# Predictions of a model fitted to DFT (not simulated directly)

ML-HSE06 run on Sn3SiO8 in I-42m, tetragonal finished: estimated min. direct gap = 3.31 eV
ML-HSE06 run on Li3Ca2NbO6 in Fddd finished: estimated min. direct gap = 5.28 eV
ML-r2SCAN+U run on SrAlP2W3O12 in C2 finished: estimated min. direct gap = 1.90 eV
ML-r2SCAN run on Rb4PuO4 in C2/m finished: estimated min. direct gap = 0.85 eV
ML-r2SCAN+rVV10 run on RbCsCd2I6 in R3c, rhombohedral finished: estimated min. direct gap = 2.76 eV
ML-r2SCAN+rVV10 run on GdBiO3 in Ibam, orthorhombic finished: estimated min. direct gap = 2.87 eV
ML-r2SCAN+rVV10 run on PSc2S5 in P1, triclinic finished: estimated min. direct gap = 1.75 eV
ML-r2SCAN+rVV10 run on KAtCl4 in I4/mcm, tetragonal finished: estimated min. direct gap = 2.72 eV
ML-HSE06 run on Ag4ThSe4 in C2/m finished: estimated min. direct gap = 1.58 eV
ML-HSE06 run on InAlS2 in C2/c, monoclinic finished: estimated min. direct gap = 1.27 eV
ML-r2SCAN+rVV10 run on Sr4SnP4 in P-43n, cubic finished: estimated min. direct gap = 1.54 eV
ML-GW (G0W0@r2SCAN) run on Ca2V2O7 in P-1, triclinic finished: estimated min. direct gap = 5.33 eV
ML-HSE06 run on SrTa2O3(PO4)2 in R-3c finished: estimated min. direct gap = 4.63 eV
ML-HSE06 run on RbMgBP2 in C2/m, monoclinic finished: estimated min. direct gap = 2.43 eV
ML-r2SCAN run on InZr2SiN5 in Cm, monoclinic finished: estimated min. direct gap = 1.94 eV
ML-HSE06 run on Y6ZnGe2S14 in P3, trigonal finished: estimated min. direct gap = 3.15 eV
ML-r2SCAN+rVV10 run on InSn2SbSe5 in Cmc2_1, orthorhombic finished: estimated min. direct gap = 1.13 eV
ML-HSE06 run on Sr2La3Nb3O14 in P2_1, monoclinic finished: estimated min. direct gap = 4.66 eV
ML-r2SCAN+rVV10 run on Na2BiInTe4 in R-3m, rhombohedral finished: estimated min. direct gap = 1.08 eV
ML-r2SCAN run on SrMgOTe in C2/m, monoclinic finished: estimated min. direct gap = 2.83 eV
ML-HSE06 run on Pb(OH)Cl in Pnma finished: estimated min. direct gap = 4.52 eV
ML-HSE06 run on Au(BI4)2 in C2/m, monoclinic finished: estimated min. direct gap = 1.01 eV
ML-r2SCAN+rVV10 run on AgW2O4F5 in P1, triclinic finished: estimated min. direct gap = 2.56 eV
ML-r2SCAN run on Na5H7S4O18 in P-1, triclinic finished: estimated min. direct gap = 6.26 eV